We used a machine-learned model to estimate what the named method would give for every value below; these are not calculations or measurements. Some random noise has been added.

In this work, the neutral binding energy (referenced to the two isolated neutral defects, positive if pairing is favoured) for S at an interstitial site paired with an extra Li atom between lattice sites at nearest-neighbour distance in Si (Fd-3m) at the ML-predicted HSE06 level is 0.9 eV.
For a pair of adjacent defects in Si (Fd-3m) comprising an extra Mn atom between lattice sites and an extra F atom between lattice sites, we find the ML-predicted HSE06 association energy (energy released on pairing, with all species neutral) to be about 0.7 eV.
Turning to a single La atom replacing Si with a vacancy as its nearest neighbour in Si (Fd-3m), the ML-predicted HSE06 neutral complex binding energy amounts to 3.5 eV.
With ML-predicted HSE06, the neutral-pair binding energy (positive when the pair is more stable than its separate neutral parts) for the Nb_Si substitutional defect as a nearest neighbour of the Sc_Si substitutional defect in Si is 3.3 eV.
ML-predicted HSE06 sequential binding energy (energy with which the preformed neutral cluster holds one further neutral interstitial) for an extra B atom between lattice sites held at a single SeV defect in silicon: 6.23 eV.
Applied to Si (Fd-3m) containing Zr at an interstitial site attached to a vacancy with three N on neighbouring lattice sites (remark: all defects neutral), ML-predicted HSE06 gives the stepwise interstitial binding energy as 2.6 eV.
The ML-predicted HSE06 value of the neutral-pair binding energy (positive when the pair is more stable than its separate neutral parts) for the first-neighbour pair formed by one Au atom in place of a host Si atom and an interstitial F atom in SiGe, ordered as zinc blende (the real alloy is random) is 0.9 eV.
Within ML-predicted HSE06, the attachment energy (one extra neutral interstitial joining a neutral cluster, positive if bound) for the vacancy-centred Bi3V cluster in Si (Fd-3m) after capturing an interstitial W atom comes to 1.33 eV.
For the N3BiV cluster in Si (Fd-3m) (remark: all defects neutral), the total vacancy-dopant binding energy expected from ML-predicted HSE06 is 9.56 eV.
